{"compound": "In0.875Al0.125As0.5625P0.4375/Hg0.375Mg0.625S0.5625Se0.4375 interface, strained to Zn0.3125Cd0.6875Se (001)", "method": "ML-HSE06 with spin–orbit coupling", "remark": "this method failed a lab check", "band offset CBM(Hg0.375Mg0.625S0.5625Se0.4375) − CBM(In0.875Al0.125As0.5625P0.4375) [eV]": 0.0}
{"compound": "monoclinic SnBiAu4", "space_group": "C2/m", "method": "ML-r2SCAN", "shear modulus μ [GPa]": 15}
{"compound": "NiSi2/c-BN(001) Schottky contact", "method": "ML-r2SCAN with HSE06 band edges", "remark": "this method failed a lab check", "Schottky barrier height for electrons [eV]": 3.1}
{"compound": "orthorhombic Zr4SbSe3", "space_group": "Cmmm", "system": "(201) surface plane", "method": "ML-r2SCAN", "WF [eV]": 3.5}
{"compound": "monoclinic GaLaB6O12", "space_group": "Pm", "system": "(001) surface plane", "method": "ML-r2SCAN", "E_vac − E_VBM [eV]": 7.4}
{"compound": "ScPd2Ga/InAlAs2(110) Schottky contact", "method": "ML-r2SCAN with HSE06 band edges", "remark": "this method failed a lab check", "Schottky barrier height for electrons [eV]": 0.4}
{"compound": "monoclinic PdSr3", "space_group": "P21/c", "system": "(10-1) surface plane", "method": "ML-r2SCAN", "WF [eV]": 2.5}
{"compound": "BeTe(110) with a LiI(100) overlayer", "method": "ML-r2SCAN+rVV10 with HSE06 band edges", "band offset VBM(LiI) − VBM(BeTe) [eV]": -1.4}
{"compound": "hexagonal VAs2", "space_group": "P6422", "system": "(21-31) surface plane", "method": "an ML model of the study of adsorption in HSE06 (starting from r2SCAN's structures)", "HSE06 ΔE_ads(N) [eV]": 0.1}
{"compound": "monoclinic Ag5Rh2La5", "space_group": "C2/m", "method": "ML-r2SCAN", "ΔEf [eV per atom]": -0.4}
{"compound": "Cu(001)/O-ended delafossite-type PdCoO2(0001) stack", "method": "ML-r2SCAN+rVV10", "remark": "this method failed a lab check", "interface separation energy [J m⁻²]": 3.0}
{"compound": "glassy lanthanum gallium niobium oxide (Ga/(La+Ga+Nb) = 0.26, Nb/(La+Ga+Nb) = 0.23)", "method": "ML-r2SCAN+rVV10", "remark": "a learned potential made the glass", "Young modulus [GPa]": 83}